Machine-learning estimates, not calculations

Q: What does estimated HSE06 give for the nearest-neighbour configuration of substitutional F on the O site and Sc occupying one Sn site in rutile SnO2?
A: The binding energy for E_F pinned at the valence band's top is 0.27 eV.